Estimated by a model fitted to DFT

We ran surrogate HSE06 on a Ti_Hf substitution next to an extra, interstitial hydrogen atom in monoclinic HfO2 and found that its pair binding energy (Ti_Hf(-1) + H_i(+1) → Ti_Hf–H_i(0)) is 0.57 eV.
We ran ML-HSE06 on Fe at an interstitial site as a nearest neighbour of O at a site normally held by N in cubic BN and found that its binding energy (positive if they attract) (O_N(-1) + Fe_i(0) → O_N–Fe_i(-1)) is 1.92 eV.
When a Sc_Zr substitution beside barium in place of one zirconium atom in monoclinic ZrO2 (P21/c) is calculated with estimated HSE06, the pair binding energy at total charge 0 is 0.92 eV.
We ran ML-predicted HSE06 on Mg at a site normally held by Be adjacent to a single H interstitial in wurtzite BeO and found that its binding energy (positive if they attract) (between neutral defects) is 0.27 eV.
We ran ML-HSE06 on a complex of Fe in place of one Al atom and a vacant N site in wurtzite AlN and found that its binding energy (positive if they attract) (between neutral defects) is 2.61 eV.
When the V_O-N_i pair in alpha-quartz SiO2 (P3221) is calculated with ML-HSE06, the binding energy (positive if they attract) (v_O(0) + N_i(0) → v_O–N_i(0)) is 2.31 eV.
When Sc in place of one Ga atom paired with a Co_i interstitial in monoclinic Ga2O3 is calculated with estimated HSE06, the complex binding energy for total charge +1 is 0.07 eV.
We ran estimated HSE06 on the 1NN complex of the Cr interstitial with Bi at a site normally held by Si in silicon and found that its fixed-charge binding energy for Bi_Si(+1) + Cr_i(+1) → Bi_Si–Cr_i(+2) is -0.31 eV.
When the B_Mg-Nb_Mg complex in rock-salt MgO is calculated with ML-estimated HSE06, the pair binding energy (B_Mg(+1) + Nb_Mg(0) → B_Mg–Nb_Mg(+1)) is 1.04 eV.
When S on O's site next to Y on Ge's site in rutile GeO2 is calculated with ML-HSE06, the binding energy (attraction positive) for S_O(0) + Y_Ge(-1) → S_O–Y_Ge(-1) is -0.02 eV.
When interstitial Cu neighboring vanadium incorporated on the Si sublattice in 4H-silicon carbide is calculated with ML-predicted HSE06 hybrid DFT, the binding energy (positive if they attract) (vanadium_Si(+1) + Cu_i(+1) → vanadium_Si–Cu_i(+2)) is 0.22 eV.
We ran ML-HSE06 on an interstitial Li atom as a nearest neighbour of Fe occupying one Ga site in zinc-blende GaSb (F-43m) and found that its binding energy with the Fermi level at the valence band's top is 0.38 eV.
When a nearest-neighbor pair of Ti at a Zr site and Ta on the Hf site in Hf0.5Zr0.5O2 in hafnia's polar orthorhombic form, with Hf and Zr in alternate (001) planes is calculated with estimated HSE06, the binding energy for E_F pinned at the host's own trapped hole's level is -0.04 eV.
When an In_i interstitial beside substitutional cadmium on the zinc sublattice in crystalline InGaZnO4, with Ga and Zn ordered in rows is calculated with ML-predicted HSE06, the pair binding energy (Cd_Zn(0) + In_i(+3) → Cd_Zn–In_i(+3)) is 0.2 eV.
We ran estimated HSE06 on Ga on Ge's site next to interstitial O in germanium and found that its E_B (neutral) is 0.12 eV.
When Be on Ga's site next to interstitial Na in zinc-blende GaAs is calculated with ML-predicted HSE06, the binding energy, neutral complex from neutral partners is 1.69 eV.
When the Li_Al-Zn_Al complex in alpha-Al2O3 (R-3c) is calculated with ML-predicted HSE06, the binding energy for Li_Al(+1) + Zn_Al(0) → Li_Al–Zn_Al(+1) is 0.43 eV.
When Se on W's site next to Ta on W's site in bulk 2H-WSe2 is calculated with surrogate HSE06, the binding energy (positive if they attract) (Se_W(0) + Ta_W(-1) → Se_W–Ta_W(-1)) is 0.13 eV.
We ran surrogate HSE06 on Li on the In sublattice directly beside a single As vacancy in CuAu-type InGaAs2 (an ordered alloy) and found that its binding energy with pair and constituents neutral is 1.46 eV.
We ran ML-predicted HSE06 on Ag on C's site next to Pd on C's site in diamond and found that its association energy for Ag_C(-2) + Pd_C(-1) → Ag_C–Pd_C(-3) is 2.93 eV.
We ran ML-HSE06 on the Nb_B-Si_B complex in cubic BAs (F-43m) and found that its equilibrium binding energy at the conduction band's bottom is 0.14 eV.
We ran ML-estimated HSE06 on the Ag_Ga substitutional defect immediately neighbouring the Ga vacancy in wurtzite GaN and found that its neutral-state association energy is 1.8 eV.
When substitutional Sr on the La sublattice beside Nb on the La site in hexagonal La2O3 (P-3m1) is calculated with surrogate HSE06, the defect-pair binding energy for Nb_La(-1) + Sr_La(-1) → Nb_La–Sr_La(-2) is 0.06 eV.
When the Be interstitial with a single Zr atom replacing Zn as its nearest neighbour in cubic ZnSe is calculated with ML-predicted HSE06, the neutral-state association energy is 0.12 eV.